Compound & Space group & System & Functional & Heat of solution ΔH$_{sol}$ from the pure element [eV] \\
\hline
Hf & No. 194 & dilute Mn solute & ML-DFT-r2SCAN & 0.42 \\